Estimates for ideal, clean interfaces

We ran ML-r2SCAN+rVV10 on Cu3TaTe4 (100)/AlGaAs2 (100) [zincblende (110)] and found that its work of separation is 0.5 J/m2.
When an Ag (001)/Si2N2O (110) stack is calculated with ML-r2SCAN+rVV10 (remark: this method failed its lab check), the work of separation is 1.2 J/m2.
We ran ML-r2SCAN+rVV10 on TbZn (100)/Rb2Se3 (010) (remark: this method failed a lab check: work of separation) and found that its work of separation is 2.2 J/m2.
We ran ML-r2SCAN+rVV10 on PtIn2 (111)/V3Sb (111) and found that its work of separation is 2.5 J/m2.
We ran ML-r2SCAN+rVV10 on W5Si3 (100)/Os (10-11) and found that its work of separation is 4 J/m2.
We ran ML-r2SCAN+rVV10 on MgSc2S4 (110)/La2Zr2O7 (110) and found that its work of separation is 0.9 J/m2.
We ran ML-r2SCAN+rVV10 on PdTe (0001)/BeO (11-20) (remark: this method failed a lab check: work of separation) and found that its work of separation is 0.4 J/m2.
When Na (110)/Ir3Si4 (100) is calculated with ML-r2SCAN+rVV10, the work of separation is 1.5 J/m2.